Learned estimates of DFT results for materials that may not exist:

| compound | symmetry | case | functional | remark | result |
|---|---|---|---|---|---|
| La2MgGeO6 | R-3 | Zr on La's site | ML-DFT-HSE06 | further charges may be stable | (+/0) charge transition level above the VBM 5.03 eV |
| ErH2 in contact with β-Ga2O3(100) | - | - | ML-DFT-r2SCAN | - | γ_int -4.10 J/m2 |
| 3C-SiC–a-La0.7B0.3O1.5 interface | - | - | ML-r²SCAN with hybrid band edges | a learned potential made the glass; this method failed a lab check | conduction band discontinuity (insulator relative to the semiconductor) 3.20 eV |
| orthorhombic CaTlBrCl2 | Cmcm, orthorhombic | - | ML-r²SCAN+rVV10 | - | effective mass of a hole (m*_h) 1.83 m₀ |
| Lu2Sc2PN2 | P63mc | (11-20) surface | ML-DFT-r2SCAN | - | E_surf 1.44 J/m2 |
| monoclinic Th2KCs3Te6 | C2/m, monoclinic | - | ML-DFT-HSE06 | - | estimated band gap 2.42 eV |
| a-Hf0.67Sr0.26Si0.07O1.099N0.427 | - | - | ML-r²SCAN+rVV10 | a learned potential made the glass | ρ 7.76 g/cc |
| crystalline Hf3TiN4 on amorphous ZrO2 with 2 O/nm² between them | - | - | ML-DFT-r2SCAN | a learned potential made the glass | work of separation W_sep without relaxation 4.59 J/m2 |